Surrogate-model predictions for real and hypothetical materials (not first-principles results)

Crystal; Method; Remark; Result
β-Ga₁.₅In₀.₅O₃/β-AlGa₀.₅In₀.₅O₃ (substrate: β-Lu₂O₃(001)); an ML model of a dielectric-dependent hybrid + spin-orbit coupling; this method failed a lab check; VBM of β-In₀.₅Ga₁.₅O₃ relative to β-AlIn₀.₅Ga₀.₅O₃ 0.12 eV
NaSbO3/K0.5Na0.5NbO3 on K0.5Ag0.5TaO3(001); an ML model of a dielectric-dependent hybrid + spin-orbit coupling; this method failed a lab check; VBM of NaSbO₃ relative to K₀.₅Na₀.₅NbO₃ -0.63 eV